Output of a DFT surrogate for real and hypothetical materials (not simulated directly).

| crystal | symmetry | system | functional | remark | result |
|---|---|---|---|---|---|
| a-Si₀.₇₉W₀.₁₄Ca₀.₀₇O₀.₈₆₈N₀.₈₀₁ | - | - | ML-r²SCAN with HSE06's shift | a learned potential made the glass; this method failed a lab check | estimated Tauc gap 3.76 eV |
| Nb₂AgZn₂Y₂Si₂ | P2₁/m | - | ML-r2SCAN | - | formation energy -0.49 eV atom⁻¹ |
| TiSe₂/1L GaSe contact | - | - | ML-r²SCAN+rVV10 with HSE06 band edges | this method failed a lab check | Φ_Bn 2.05 eV |
| Rh(001)/ZnO(101̄0) stack | - | - | ML-r²SCAN+rVV10 | this method failed a lab check | interfacial work of separation 2.12 J/m² |
| Li₂ZnCd₃Si₄Te₁₃ | P3 | - | ML-r²SCAN+rVV10 | - | estimated band-gap energy 1.56 eV |
| CuMg₂(PO₄)₂ | C2 | at 300 K | ML-r2SCAN | - | lattice thermal conductivity κ_pure of isotopically pure material 8.1 W/(m·K) |
| Ag3As2O7 | C2/c | at 300 K | ML-r2SCAN | - | lattice thermal conductivity κ_pure of isotopically pure material 1.02 W/(m·K) |
| Sr₄GaNbO₈ | P2₁/m | (201̄)-oriented surface, from the bulk band edges | ML-r2SCAN | - | E_vac − E_VBM 4.47 eV |